Surrogate-model predictions

{"compound": "4H-silicon carbide", "space_group": "#186", "system": "Al–N complex (Al_{Si}–N_{Si})", "method": "ML-predicted HSE06 hybrid DFT", "binding energy for Fermi level in the middle of the gap (energy released on pairing) [eV]": 0.71}
{"compound": "h-boron nitride", "space_group": "#194", "system": "Mg–Y complex (Mg_{B}–Y_{B})", "method": "surrogate HSE06 hybrid DFT", "binding energy for Mg_{B}¹⁺ + Y_{B}¹⁺ ⇌ (Mg_{B}-Y_{B})²⁺ (energy released on pairing) [eV]": 1.17}
{"compound": "dicopper oxide (Cu2O)", "space_group": "#224", "system": "Zn–Li complex (Zn_{Cu}–Li_{i})", "method": "ML-HSE06 hybrid DFT", "binding energy for Zn_{Cu}⁰ + Li_{i}¹⁺ ⇌ (Zn_{Cu}-Li_{i})¹⁺ (energy released on pairing) [eV]": 0.21}
{"compound": "cubic indium sesquioxide", "system": "F–Mn complex (F_{O}–Mn_{i})", "method": "ML-estimated HSE06 hybrid DFT", "binding energy for neutral defects (energy released on pairing) [eV]": 0.08}
{"compound": "rutile TiO2", "space_group": "P42/mnm", "system": "B on Ti's site next to interstitial H", "method": "ML-HSE06 hybrid DFT", "binding energy for B_{Ti}¹⁻ + H_{i}⁰ ⇌ (B_{Ti}-H_{i})¹⁻ (energy released on pairing) [eV]": 0.6}
{"compound": "sinoite (disilicon dinitride oxide)", "system": "Be–N complex (Be_{Si}–N_{O})", "method": "ML-estimated HSE06 hybrid DFT", "binding energy for Be_{Si}²⁻ + N_{O}⁰ ⇌ (Be_{Si}-N_{O})²⁻ (energy released on pairing) [eV]": 0.04}
{"compound": "hexagonal lanthanum(III) oxide", "system": "Ti–Cl complex (Ti_{La}–Cl_{i})", "method": "ML-predicted HSE06 hybrid DFT", "binding energy for neutral defects (energy released on pairing) [eV]": 2.07}
{"compound": "alpha-gallium(III) nitride", "system": "Mo–Ga complex (Mo_{Ga}–Ga_{i})", "method": "ML-HSE06 hybrid DFT", "binding energy for Mo_{Ga}²⁺ + Ga_{i}³⁺ ⇌ (Mo_{Ga}-Ga_{i})⁵⁺ (energy released on pairing) [eV]": -1.99}
{"compound": "monoclinic zirconium oxide", "system": "Mg–Nb complex (Mg_{Zr}–Nb_{Zr})", "method": "ML-predicted HSE06 hybrid DFT", "binding energy for Mg_{Zr}⁰ + Nb_{Zr}¹⁺ ⇌ (Mg_{Zr}-Nb_{Zr})¹⁺ (energy released on pairing) [eV]": 0.18}
{"compound": "theta-aluminium oxide", "system": "complex formed by a Be interstitial defect and a vanadium interstitial defect", "method": "estimated HSE06 hybrid DFT", "binding energy for Be_{i}⁰ + vanadium_{i}⁰ ⇌ (Be_{i}-vanadium_{i})⁰ (energy released on pairing) [eV]": 0.87}
{"compound": "diamond-cubic Ge", "space_group": "Fd-3m", "system": "P on Ge's site next to interstitial Ge", "method": "estimated HSE06 hybrid DFT", "binding energy for neutral defects (energy released on pairing) [eV]": 0.8}
{"compound": "tetragonal SrTiO3", "space_group": "I4/mcm", "system": "P on Ti's site next to Zn on Sr's site", "method": "surrogate HSE06 hybrid DFT", "binding energy for P_{Ti}¹⁺ + Zn_{Sr}⁰ ⇌ (P_{Ti}-Zn_{Sr})¹⁺ (energy released on pairing) [eV]": 0.21}
{"compound": "monoclinic gallia", "system": "Ti–Na complex (Ti_{Ga}–Na_{i})", "method": "ML-estimated HSE06 hybrid DFT", "binding energy for Fermi level at the host's own trapped hole's level (energy released on pairing) [eV]": -0.35}
{"compound": "HfSiO4", "space_group": "I41/amd", "system": "Ga on Hf's site next to P on Hf's site", "method": "ML-estimated HSE06 hybrid DFT", "binding energy for Ga_{Hf}¹⁻ + P_{Hf}¹⁻ ⇌ (Ga_{Hf}-P_{Hf})²⁻ (energy released on pairing) [eV]": 0.07}
{"compound": "zincblende zinc(II) selenide", "space_group": "#216", "system": "Ga–Ge complex (Ga_{Zn}–Ge_{Zn})", "method": "surrogate HSE06 hybrid DFT", "binding energy for neutral defects (energy released on pairing) [eV]": 0.22}
{"compound": "quartz (silicon dioxide)", "space_group": "#154", "system": "P–Li complex (P_{Si}–Li_{i})", "method": "estimated HSE06 hybrid DFT", "binding energy for P_{Si}¹⁻ + Li_{i}¹⁺ ⇌ (P_{Si}-Li_{i})⁰ (energy released on pairing) [eV]": 2.1}
{"compound": "2H-tungsten diselenide", "system": "In–Ni complex (In_{W}–Ni_{i})", "method": "surrogate HSE06 hybrid DFT", "binding energy for In_{W}⁰ + Ni_{i}¹⁺ ⇌ (In_{W}-Ni_{i})¹⁺ (energy released on pairing) [eV]": 0.51}
{"compound": "beta-silicon nitride", "system": "In–Mn complex (In_{Si}–Mn_{Si})", "method": "ML-estimated HSE06 hybrid DFT", "binding energy for neutral defects (energy released on pairing) [eV]": 1.56}
{"compound": "IGZO (InGaZnO4)", "space_group": "#10", "system": "S–O complex (S_{O}–O_{i}), an ordered alloy", "method": "ML-HSE06 hybrid DFT", "binding energy for S_{O}⁴⁺ + O_{i}⁰ ⇌ (S_{O}-O_{i})⁴⁺ (energy released on pairing) [eV]": 1.51}
{"compound": "α-beryllia", "system": "Mg–Cr complex (Mg_{Be}–Cr_{i})", "method": "ML-HSE06 hybrid DFT", "binding energy for neutral defects (energy released on pairing) [eV]": 0.72}
{"compound": "c-silicon", "system": "Cl–Cu complex (Cl_{i}–Cu_{i})", "method": "estimated HSE06 hybrid DFT", "binding energy for Cl_{i}⁰ + Cu_{i}⁰ ⇌ (Cl_{i}-Cu_{i})⁰ (energy released on pairing) [eV]": 0.88}
{"compound": "molybdenite (molybdenum(IV) sulfide)", "space_group": "#194", "system": "Ga–Re complex (Ga_{S}–Re_{Mo})", "method": "estimated HSE06 hybrid DFT", "binding energy for Ga_{S}¹⁻ + Re_{Mo}¹⁺ ⇌ (Ga_{S}-Re_{Mo})⁰ (energy released on pairing) [eV]": 0.92}
{"compound": "cubic aluminum arsenide", "system": "N–Zr complex (N_{As}–Zr_{Al})", "method": "ML-HSE06 hybrid DFT", "binding energy for N_{As}⁰ + Zr_{Al}¹⁺ ⇌ (N_{As}-Zr_{Al})¹⁺ (energy released on pairing) [eV]": 0.38}
{"compound": "romarchite (stannous oxide)", "system": "Li–P complex (Li_{Sn}–P_{Sn})", "method": "ML-predicted HSE06 hybrid DFT", "binding energy for Fermi level at the valence band maximum (energy released on pairing) [eV]": 0.49}